# Neural-network predictions (not simulated directly)

1. intermetallic Zr₃Ru₂Ga (#123): ML-r2SCAN meta-GGA visible light transmittance of a 10 nm film 17 %
2. intermetallic YLu₅Zn₆ (#71): ML-r2SCAN meta-GGA visible light transmittance of a 10 nm film 26 %
3. Mg6RhAg2 (P-3m1): ML-r2SCAN meta-GGA visible light transmittance of a 10 nm film 22 %
4. titanium rhenium nitride (Ti₆ReN₄) (#139): ML-r2SCAN meta-GGA visible light transmittance of a 10 nm film 24 %
5. Co₂RuTeC (#123): ML-r2SCAN meta-GGA visible light transmittance of a 10 nm film 21 %
6. Er2Zr2FePd4 (P1): ML-r2SCAN meta-GGA visible light transmittance of a 10 nm film 26 %
7. magnesium lead selenide (Mg₅Pb₃Se) (#193): ML-r2SCAN meta-GGA visible light transmittance of a 10 nm film 17 %
8. TiPd5Zn2 (I4/mmm): ML-r2SCAN meta-GGA visible light transmittance of a 10 nm film 12 %
9. calcium lanthanum ruthenium silicide (CaLaRu₂Si₂) (#99): ML-r2SCAN meta-GGA visible light transmittance of a 10 nm film 30 %
10. intermetallic Sr₂Mg₅Mn₄ (#71): ML-r2SCAN meta-GGA visible light transmittance of a 10 nm film 32 %
11. tantalum iridium germanide (Ta₂IrGe) (#225): ML-r2SCAN meta-GGA visible light transmittance of a 10 nm film 19 %
12. aluminum lanthanum silicide (Al₂LaSi) (#63): ML-r2SCAN meta-GGA visible light transmittance of a 10 nm film 20 %